Machine-learning estimates (not simulated directly).

Formula; Symmetry; Functional; Effective mass of holes [m₀]
C15H11FTe4; P2_1, no. 4; ML-r2SCAN+rVV10; 2.77
BaNaCa3Tl3Br12; P2_1, no. 4; ML-r²SCAN; 4.2
tetrafluorogermane (GeF4); R-3m, no. 166; ML-r²SCAN; 7.4
Li5CuH8; R-3m, no. 166; ML-r²SCAN; 0.84
Sn11H11BF2O3Se; P-1, no. 2; ML-r2SCAN+rVV10; 1.24
BaCdPoTe; P6_3mc, no. 186; ML-r2SCAN+rVV10; 0.57
Cd4BeTe5; Imm2; ML-r²SCAN; 0.57
K6Mn2SnCl14; P2_12_12_1, no. 19; ML-r2SCAN+U+rVV10; 11.8
RbMnGaCl6; P312, no. 149; ML-r2SCAN+U+rVV10; 15.5
SrCd(CO3)2; R3, no. 146; ML-r²SCAN; 3.6
C16H22N2; P-1, no. 2; ML-r2SCAN+rVV10; 6.0
Ni2AsP3O12; P2_1, no. 4; ML-r²SCAN; 15.8